Rough figures, taken from calculations and perturbed at random

Task: estimate the approximate HSE06 result for the Zn vacancy beside Si replacing a Zn atom in wurtzite ZnO.
Answer: charge-conserving binding energy for Si_Zn(+2) + v_Zn(-2) → Si_Zn–v_Zn(0) 2.48 eV

Q: What does approximate HSE06 give for the F_O-V_Si pair in zircon, ZrSiO4 (remark: F_O–v_Si can rearrange into a lower defect)?
A: The thermodynamic 0/-3 level above the valence band is 2.52 eV.

Task: estimate the approximate HSE06 result for Sc on the Hf sublattice and La substituting for Hf side by side in monoclinic HfO2 (remark: the host may rearrange around La_Hf–Sc_Hf(0)).
Answer: (0/-2) level measured from the valence band maximum 1.46 eV

Task: estimate the approximate HSE06 result for substitutional carbon on the nitrogen sublattice paired with a Sc_Al substitution in wurtzite AlN (remark: C_N–Sc_Al(+4) may not be converged; C_N(+4) may not be converged).
Answer: pair binding energy (C_N(+4) + Sc_Al(0) → C_N–Sc_Al(+4)) 0.89 eV

Q: What does approximate HSE06 give for B at a site normally held by C as a nearest neighbour of substitutional B on the C site in 4H-SiC (P63mc)?
A: The binding energy for all-neutral constituents is 1.63 eV.

Task: estimate the approximate HSE06 result for Ga on Al's site next to La on Al's site in α-Al2O3.
Answer: pair binding energy at total charge +2 0.3 eV

Q: What does approximate HSE06 give for Li_int in the +1 charge state in GaP (F-43m) (zinc-blende)?
A: The long-range migration barrier (in all three dimensions) is 0.56 eV.

Q: What does approximate r2SCAN give for Nb-site Co with an adjacent Nb vacancy in Nb (bcc)?
A: The rate-limiting migration barrier (in all three dimensions) is 1.53 eV.

Task: estimate the approximate HSE06 result for the Ga vacancy next to substitutional Mg on the Ga site in wurtzite GaN (remark: Mg_Ga–v_Ga can rearrange into a lower defect).
Answer: pair binding energy at total charge -3 -0.35 eV

Task: estimate the approximate HSE06 result for carbon at a germanium site next to carbon replacing a germanium atom in germanium.
Answer: binding energy at E_F = the conduction band's bottom -0.67 eV

Task: estimate the approximate HSE06 result for the Cl_O-Nb_Zr complex in monoclinic ZrO2.
Answer: -1/-2 transition level relative to the CBM (downward) 0.33 eV

Q: What does approximate HSE06 give for the nearest-neighbour pair of a single Re atom replacing W and Cl on the S sublattice in bulk 2H-WS2 (remark: at or just beyond a band edge in HSE06)?
A: The transition level above valence band (+2/+1) is -0.14 eV.